Read every value below as a machine-learned estimate of what the stated method would give, not as a calculation or measurement. Some random noise has been added.

For a system consisting of a single Zn atom replacing Si where amorphous Ba0.8La0.2O1.1 meets Si(001) (remark: an idealized interface; a learned potential made the glass), the ML-estimated r2SCAN segregation energy (energy change on moving the dopant from inside the semiconductor to its most stable interface site) is -0.6 eV.
The energy of segregation (dopant at the optimal interface site minus dopant in the semiconductor) that ML-estimated r2SCAN assigns to the In_Si substitutional defect placed at the Cd (hcp)-on-Si(111) interface (remark: an idealized interface) is about -1.2 eV.
This section concerns an extra Co atom between lattice sites sitting between the Ti2In5 film and the Si(111) surface (remark: an idealized interface), whose solute segregation energy (energy with the dopant at its preferred interface site less that with it in the semiconductor) in ML-estimated r2SCAN is -1.9 eV.
For reference, the ML-estimated r2SCAN segregation energy (dopant energy at the best interface site minus that inside the semiconductor) for an interstitial vanadium atom located at the SiGe(001)/Ru2Si boundary (remark: an idealized interface) is about -2.2 eV.
Using ML-estimated r2SCAN, we find that the interfacial segregation energy (energy at the preferred interface site, taking the semiconductor interior as zero) for interstitial Na where Zr5Ge3 meets Si(111) (remark: an idealized interface) is -1.5 eV.
The ML-estimated r2SCAN functional places the dopant segregation energy for an extra Cl atom between lattice sites placed at the Mo3Ge-on-Si(110) interface (remark: an idealized interface) at -1.2 eV.
With ML-estimated r2SCAN, the interface segregation energy (lowest-energy interface site minus semiconductor bulk site) for a single Na interstitial at the buried interface of Mo3Si-covered Si(111) (remark: an idealized interface) is 0.0 eV.
We consider As occupying one Si site at the boundary between SiGe(001) and a film of ScSi (CrB type) (remark: an idealized interface), for which the ML-estimated r2SCAN segregation energy per atom (most stable interface position minus a position inside the semiconductor) is about -1.6 eV.
Entry for substitutional B on the Si site at the interface of Si(110) with an overlayer of TiN (remark: an idealized interface): ML-estimated r2SCAN segregation energy (energy change on moving the dopant from inside the semiconductor to its most stable interface site) = about -0.6 eV.
ML-estimated r2SCAN puts the minimum segregation energy (interface minus semiconductor interior, at the most favourable site) for a substitutional Sb atom where V3Si (A15) meets SiGe(110) (remark: an idealized interface) at -0.9 eV.
[ML-estimated r2SCAN] The segregation energy (minimum dopant energy over interface sites minus its energy within the semiconductor) for one Zr atom in an interstitial position at the interface between Zr6FeAl2 and Si(001) (remark: an idealized interface) is about -2.6 eV.
For the dopant segregation energy of the Cl interstitial at the buried interface of La5Si3-covered Ge(001) (remark: an idealized interface), ML-estimated r2SCAN yields -4.8 eV.
We report the ML-estimated r2SCAN solute segregation energy (energy with the dopant at its preferred interface site less that with it in the semiconductor) for the Au_i defect where amorphous Y2O3 meets Si(001) (remark: an idealized interface; a learned potential made the glass) as -1.0 eV.
In the ML-estimated r2SCAN description of Ni at an interstitial site where WB meets Si(110) (remark: an idealized interface), the interface segregation energy is -1.1 eV.
The ML-estimated r2SCAN value of the interface segregation energy (lowest-energy interface site minus semiconductor bulk site) for an extra Pt atom between lattice sites at the Y2Au (relaxed from COD 2018284)/Si(110) interface (remark: an idealized interface) is -2.1 eV.
Estimated bulk-to-interface segregation energy for a single H interstitial at the buried interface of Zr2Si (relaxed from COD 2310931)-covered Ge(001) (remark: an idealized interface) (ML-estimated r2SCAN): -1.41 eV.
Density functional theory with ML-estimated r2SCAN puts the interface segregation energy (referenced to the dopant inside the semiconductor, negative if the best interface site attracts it) for substitutional Mg where TiAl2 (relaxed from COD 1528043) meets Si(001) (remark: an idealized interface) at about -2.17 eV.
